Calculated results with some random noise added

monoclinic hafnium oxide, nearest-neighbor Ti_Hf–Hᵢ pair; approximate HSE06 hybrid DFT; binding energy (positive if they attract) (Ti_Hf(-2) + H_i(-1) → Ti_Hf–H_i(-3)) -0.16 eV
gallium nitride, nearest-neighbor Mn_Ga–Fᵢ pair; approximate HSE06 hybrid DFT (remark: Mn_Ga–F_i can rearrange into a lower defect; F_i can rearrange into a lower defect); binding energy (positive if they attract) (Mn_Ga(-1) + F_i(-1) → Mn_Ga–F_i(-2)) -0.37 eV
sapphire (alumina), nearest-neighbor Cl_O–Zr_Al pair; approximate HSE06 hybrid DFT; binding energy (positive if they attract) (Cl_O(+1) + Zr_Al(0) → Cl_O–Zr_Al(+1)) 0.34 eV
gallium arsenide, nearest-neighbor Mg_Ga–N_As pair; approximate HSE06 hybrid DFT; binding energy (positive if they attract) (between neutral defects) 1.41 eV